As1 Ca1 Ce2 Mg4 N5 (No. 2) | ML-r²SCAN+rVV10 | conduction-band effective mass 15.3 m_e
Cr6 Si5(110) surface (No. 72) | ML-r2SCAN meta-GGA | surface energy 1.86 J m⁻²
Hf1 O3 Sr1 (No. 167), Sc_Sr center, under the most favorable growth conditions for the defect | ML-r²SCAN with HSE06 band edges (remark: further charges may be stable) | defect formation energy at mid-gap -0.07 eV
As6 Ba13 Mg1 O5(011) surface (No. 1), from the bulk band edges | ML-HSE06 hybrid DFT | ionisation energy 2.65 eV